Estimates, from a fitted model

Columns: ML-estimated fundamental band gap [eV]; ML-estimated relative permittivity; ML-estimated thermal conductivity [W/(m K)]; ML-estimated formation energy [eV/atom]
Cs0.98K0.02DyZnS3 (Cmcm) is 3.3 10.8 1.19 -1.78
CuCl<sub>1.4</sub>Br<sub>0.6</sub> (C2/m) is 2.0 6.3 1.58 -0.67
Tl2Hg3O0.8Se3.2 is 1.3 28.9 0.326 -0.33
ordered Al<sub>0.5</sub>In<sub>0.5</sub>Sb is 1.1 14.0 7.0 -0.21
Li<sub>2</sub>Sr<sub>0.9</sub>Ba<sub>0.1</sub>SnS<sub>4</sub> is 3.1 10.9 1.84 -1.42
Na<sub>2</sub>Si<sub>2</sub>Hg<sub>2.85</sub>Zn<sub>0.15</sub>S<sub>8</sub> is 2.9 12.5 0.60 -0.74
Cs0.25Na0.75Ag2BiS3 is 1.4 32.2 0.290 -0.48
K<sub>0.99</sub>NaRb<sub>0.01</sub>NbOF<sub>5</sub> is 5.0 7.3 1.16 -3.14